These calculated values have been blurred a little, so none is exact.

Entry for the TiN(001)/tungsten carbide-structured TaN(10−10) interface: approximate r²SCAN+rVV10 work of separation = about 2.1 J/m².
Method: approximate r²SCAN+rVV10; property: work of separation; structure: the cubic HfN(100)/monoclinic MoO₂(10-1) interface; value: 2.61 J/m².
Applied to P6/mmm YSi2(10-11) on Fm-3m LaMg3(100), approximate r²SCAN+rVV10 gives the work of separation as about 1.6 J/m².
We consider the cubic LaRh₂(111)/hexagonal Nd(0001) interface, for which the approximate r²SCAN+rVV10 work of separation is about 3.0 J/m².
The work of separation that approximate r²SCAN+rVV10 assigns to the orthorhombic Sb₂S₃(100)/rhombohedral Bi₂GeTe₄(0001) interface is 0.23 J/m².
For the work of separation of the In(101)/SnO₂(101) interface (remark: this method failed its lab check), approximate r²SCAN+rVV10 yields about 1.28 J/m².
Our approximate r²SCAN+rVV10 estimate of the work of separation for the monoclinic LaTaO₄(001)/CdSb-type ZnAs(010) interface is about 0.9 J/m².
Within approximate r²SCAN+rVV10, the work of separation for the Co(0001)/Y₂Si₂O₇(110) interface (remark: this method failed a lab check: a work of adhesion's change between two substrates) comes to 0.75 J/m².
The work of separation for the tetragonal NbAs(001)/cubic TiNiSn(110) interface (remark: this method failed a lab check: work of separation), according to approximate r²SCAN+rVV10, is about 3.17 J/m².
The entry for the bcc Cr(100)/SnSe(010) (Cmcm) interface (remark: this method failed a lab check: work of separation) records the approximate r²SCAN+rVV10 work of separation as 0.94 J/m².
Question: For the tetragonal Cu₂CdSnS₄(001)/cubic Cu₃VS₄(100) interface, what is the work of separation in approximate r²SCAN+rVV10? Answer: 1.4 J/m².
System: the WC-type MoP(0001)/trigonal Ge₂Sb₂Te₅(0001) interface (remark: this method failed a lab check: work of separation); functional: approximate r²SCAN+rVV10; work of separation: 2.5 J/m².
In the case of P4/mmm Ba2Nb5O9(001) on Fm-3m LiCl(100) (remark: this method failed a lab check: work of separation), the work of separation from approximate r²SCAN+rVV10 is 0.13 J/m².
For the work of separation of Fm-3m PrH2(110) on C2/c Cu6Sn5(110), approximate r²SCAN+rVV10 yields about 1.96 J/m².
The predicted work of separation for the L10 NbIr(101)/tetragonal GeO₂(110) interface (remark: this method failed a lab check: work of separation), using approximate r²SCAN+rVV10, is 1.90 J/m².
Approximate r²SCAN+rVV10 predicts the work of separation for C2/m Nb2Se(001) on P-3m1 La2O3(0001) (remark: this method failed a lab check: work of separation) to be 1.2 J/m².
